# Learned estimates of DFT results for real and hypothetical materials (not first-principles results)

At the ML-r²SCAN and r²SCAN+rVV10 level, AgCsS (space group No. 63) shows an ε∞ of 4.02.